Surrogate-model predictions

ML-predicted HSE06 predicts that a Sn–Se defect pair (Sn_Hf–Se_O) in m-HfO2 has an association energy for (Se_O–Sn_Hf) (q = +8) formed from Se_O (q = +8) + Sn_Hf (q = 0) (positive means attraction) of -0.03 eV.